At the ML-r2SCAN shifted to the HSE06 gap level, NaRaIrH₆ in No. 216 shows an ideal solar conversion efficiency of a 0.5 micron thick PV cell without phonon-assisted absorption of 0 %.
At the ML-r2SCAN+rVV10 level, Y₆PdS₂ in No. 9 shows a ρ_0λ along the best axis of 26 ×10⁻¹⁶ Ω m².